Estimates, from a fitted model

ML-estimated E_g [eV]
Cd$_{0.6}$Hg$_{0.4}$Te | 0.56
Tl2CI6 | 2.28
NaGaSe$_{2}$ | 2.93
Ga$_{2}$Ag$_{2}$Se$_{3}$O | 1.87
Ga$_{1.95}$Ag$_{0.18}$Se$_{2.82}$ | 2.03
MnGe$_{2}$Te$_{3}$Se | 0.79
Ba$_{3}$Li$_{2}$O$_{5}$F$_{2}$ | 4.35
Cs3Bi1.63Sb0.37Br9 | 2.50
Ba$_{2.95}$Sr$_{0.05}$LaNb$_{3}$O$_{12}$ | 4.06
Ge0.2C0.8 | 3.61
ScGaO3 | 4.93
C2/c Mn0.05Cr0.95BiO3 | 1.50
CsTl0.675K0.225Cl3 | 3.00
AlAs$_{0.94}$N$_{0.06}$ | 1.97
K$_{2}$MgS$_{2}$ | 3.93
PrGaH$_{4}$S$_{2}$O$_{3}$ | 3.93